At the ML-r²SCAN+rVV10 with HSE06 band edges level, a TiAl (101)/Sc2Si2O7 (110) stack shows an n-type Schottky barrier of 1.5 eV.